Values estimated by a neural network for known or invented materials (not simulated directly):

Calculations on a-Mo0.83N0.14C0.03 (mass density 2.336 g cm⁻³) with ML-DFT-r2SCAN (remark: a learned potential made the glass) yield a DC dielectric constant of 17.2.
With ML-DFT-r2SCAN, we obtain for amorphous Na60Zn33Ge7 oxide (remark: a learned potential made the glass) a DC dielectric constant of 9.7.
With ML-DFT-r2SCAN, we obtain for amorphous Sb32Si10S58 (remark: a learned potential made the glass) a DC dielectric constant of 14.3.
With ML-DFT-r2SCAN, we obtain for amorphous Sn53In31Ga16 oxide (remark: a learned potential made the glass) a DC dielectric constant of 14.8.